# Approximate values from a learned model for real and hypothetical materials (not first-principles results)

an ML model of an optimally tuned hybrid with spin-orbit coupling run on bismutocolumbite (bismuth niobate) finished: predicted band gap = 4.42 eV
ML-HSE run on orthorhombic CsNaThSe3 (Cmcm) finished: predicted band gap = 3.31 eV
ML-HSE run on hexagonal SrMg2W3N5O3 (P-6) finished: predicted band gap = 0.00 eV
ML-DD-RSH-CAM with spin-orbit coupling run on rhombohedral Cs2KRbSn4P4 (R3) finished: predicted band gap = 1.66 eV